Estimates, from a fitted model

Exercise 4. Use the fact that the ML-estimated microhardness of Na₄MgTe₃ is 0.163 GPa.
Table 1. Selected properties of GdSBr. ML-estimated formation energy: -2.2 eV/atom
Correction: the ML-estimated highest phonon frequency of MgTiMo₃O₁₂ is 1012 cm^-1.
Q: What is the ML-estimated formation enthalpy of Tb₂Te₃ (terbium(III) telluride)?
A: -1.71 eV per atom.
Bear in mind that Al4.99Zr0.01Au4Ag has an ML-estimated Young's modulus of 141 GPa.
Datasheet — Cr5PN9
ML-estimated bulk modulus B ........ 274 GPa
LaP₈ / ML-estimated point of fusion / 1188 K
Correction: the ML-estimated melting point of LaF₅ (I4/m) is 681 K.
Worth remembering: NaCa₂NbSeO₈ has an ML-estimated Poisson's ratio of 0.27.
The room-temperature ML-estimated volume per atom of CeBr₄O₁₂ (P4₂/n) comes to 16.83 Å³.
As for Ba₂GdTaO₆ (barium gadolinium tantalate), its ML-estimated static dielectric constant is 97.
Cs₃Bi₁.₃Sb₀.₇Cl₉'s ML-estimated energy gap is 3.27 eV.